{"formula": "O₃SnSr", "sg": "I4/mcm, no. 140", "case": "Sb substituting for Sn", "xc": "ML-r2SCAN with HSE06 band edges", "remark": "further charges may be stable", "acceptor ionization energy (0/−1) [eV]": 3.65}
{"formula": "Mg3Be15MoAs2O24", "sg": "P-1", "case": "N on O's site", "xc": "ML-r2SCAN with HSE06 band edges", "remark": "further charges may be stable", "acceptor ionization energy (0/−1) [eV]": 1.30}
{"formula": "Ag₃RbSe₂", "sg": "C2/m, no. 12", "case": "N substituting for Se", "xc": "ML-HSE06", "remark": "further charges may be stable", "acceptor ionization energy (0/−1) [eV]": 0.66}
{"formula": "β-B₄CaO₇", "case": "Si substituting for B", "xc": "ML-HSE06", "remark": "further charges may be stable", "acceptor ionization energy (0/−1) [eV]": 6.59}